Estimates, from a fitted model

# ML-estimated zero-frequency dielectric constant; ML-estimated band gap [eV]; ML-estimated volume per atom V₀ [Å³]
YbNdO3: 23.2, 4.0, 14.1
ZnSn2SrO6: 13.0, 3.6, 12.7
La0.2Ca0.8MnS3: 15.1, 1.4, 21
BaO8Si2Tl2: 11.8, 3.1, 14.3
Bi2ZnO4: 23.6, 2.5, 15.5
Ba2YNb0.5Ta0.5Ce0.016O6.032: 39.7, 3.9, 15.1
CaCo0.92Al0.16Ge0.288Si1.632O6: 8.8, 3.8, 11.3
BeGe2: 19.1, 0.65, 17.3
Y0.92Al0.08F3: 9.2, 10.2, 12.5
Sr2.7Ca0.3MnNb2O9: 39.8, 2.4, 13.1
MnCa2O7Si2: 10.4, 5.0, 13.0
Ca2FeGe2O7: 11.8, 3.0, 13.5
Cu4Eu8Ba5O21: 18.4, 2.1, 14.4
Nd2Pm4O9: 22.9, 4.6, 15.5
La2AlCoO6: 20.6, 2.2, 11.1
Cu2Ti2Tb2Ba2O11: 28.6, 1.9, 12.5
TaLaO3: 20.5, 0.77, 13.2
NbMn2HoO6: 23.1, 2.4, 12.0
Er0.99Ca0.01CoO3: 16.5, 1.5, 10.1
TaFeGeO6: 21.5, 2.5, 11.4
Sr4Sm3As3Pb2O20: 14.8, 3.2, 14.5
Ga2Se0.3S2.7: 9.1, 2.9, 22
Cd0.98Fe0.02O: 18.6, 2.4, 13.0
Pb4TlClO4: 19.7, 2.6, 22